# Surrogate-model predictions for materials that may not exist

Ag4Mg2ZrLa (space group R-3m, No. 166) was studied in ML-r²SCAN, where its hydrostatic bulk modulus equals 69 GPa.
InAu3Sb2 (space group I4/mmm, No. 139) was studied in ML-r²SCAN, where its longitudinal sound speed equals 3.1 km/s.
the InxAl1−xN (x = 0.0625)–AlxGa1−xN (x = 0.4375) heterointerface (substrate: Al0.625Ga0.375N(0001)) was studied in ML-HSE06 + spin-orbit coupling, where its estimated first layer's gap equals 5.0 eV.
UHF (space group I-4m2, No. 119) was studied in ML-r²SCAN, where its volume equals 13 Å³/atom.
Within ML-HSE06, Ag2BaGeTe2S2 (space group C2, No. 5) is found to have a reflectance below the gap of 0.20.
amorphous Hf44La32Ti24 oxide was studied in ML-r2SCAN with HSE06's shift (remark: a learned potential made the glass; this method failed a lab check), where its refractive index at 633 nm equals 2.12.
Within ML-r²SCAN, Pt8In2Al2Sc11Hf (space group P4/mmm, No. 123) is found to have a permittivity at 633 nm (ε2) of 13.
Within ML-r²SCAN, LaY5V4O16 (space group P3m1) is found to have an interband ε2 (1.5 eV) of 1.7.
Within ML-r2SCAN + spin-orbit coupling, Ba4Cs2Sb3H3 (space group P-4n2, No. 118) is found to have a conduction spin splitting of 0 meV.
NaCuVS4 (space group I-4) was studied in ML-r2SCAN+U, where its magnon bandwidth equals 25 meV.
AlAgGe2Te6Pb2 (space group Fd-3m) was studied in ML-r2SCAN + spin-orbit coupling, where its conduction spin splitting coefficient α equals 0.000 eV Å.
Within ML-r2SCAN+rVV10, SnCdSe3 (space group P222_1, No. 17) is found to have a net magnetic moment of 0.00 μB/atom.
Within ML-r2SCAN+U, UCr2O6 (space group P-31m, No. 162) (at 300 K) is found to have a median speed (heat carriers) of 3.3 km/s.
Within ML-r2SCAN + spin-orbit coupling, C17H16O4S (space group Cc, No. 9) is found to have a r2SCAN gap with the coupling of 3.4 eV.
NbZnGdBaO6 (space group P1, No. 1) was studied in ML-r²SCAN, where its largest shear d equals 21 pC/N.
Within ML-r²SCAN, Mg3Li4Si2N6 (space group C2/m, No. 12) (at 300 K) is found to have a heat capacity weighted anharmonic linewidth percent of frequency of 2.3.
C6H4N2O7U (space group P2_12_12_1, No. 19) was studied in ML-r2SCAN+rVV10, where its distance to the next conduction band equals 0.0 eV.
NiFeCaO6 (space group P312, No. 149) was studied in ML-r²SCAN, where its log moment slope with log volume equals 0.3.
Within ML-r²SCAN, In2Hf4C3 (space group P-3m1, No. 164) is found to have an interband ε2 (3 eV) of 12.
Within ML-HSE06, BiFe2Zn6H15O3 (space group P2_1, No. 4) is found to have an estimated least direct gap of 3.0 eV.
Ti4HfScZn12O7N11 (space group Pc, No. 7) was studied in ML-HSE06, where its volume equals 12 Å³/atom.
SnInPt (space group F-43m, No. 216) was studied in ML-r²SCAN, where its absorption of a small sphere in water (700 to 1350 nm) equals 7.0 μm²/μm³.
Within ML-r²SCAN, Bi3Mo2WSe4S8F3 (space group P-1) is found to have an electron Frohlich coupling of 1.2.
Within ML-r²SCAN, Au5Pt (space group P21/m) is found to have a width of hyperbolic range of 0.00 eV.
Within ML-r²SCAN, Pt3Y2Ca4Se3O22 (space group I-4m2, No. 119) is found to have a Debye temperature of 453 K.
Os6Re18Fe4Mn2Pa3Zr9 (space group Cmmm, No. 65) was studied in ML-r²SCAN, where its least unscreened plasma energy over polarisations equals 2.0 eV.
Within ML-r²SCAN, Pt4Ir (space group R-3m, No. 166) is found to have a highest plasma frequency of 7.5 eV.
ordered RaNi2Sb2Se5.5S0.5 (space group I-4m2, No. 119) was studied in ML-r2SCAN+rVV10 shifted to the HSE06 gap, where its efficiency of an ideal solar cell 0.5 μm thick by direct absorption equals 26 %.
Within ML-r²SCAN, PtRhTi6 (space group Pm-3, No. 200) is found to have a lowest plasmon of 12 eV.
InKO2 (space group C2/m, No. 12) was studied in ML-r2SCAN+rVV10, where its cohesive energy equals 4.2 eV/atom.
Within ML-r²SCAN, TaLa2CSb (space group P4/mmm, No. 123) is found to have a width of hyperbolic range of 0.00 eV.
Within ML-r²SCAN, Pt2Re (space group P6_3/mmc, No. 194) is found to have an interband ε2 (0.5 eV) of 120.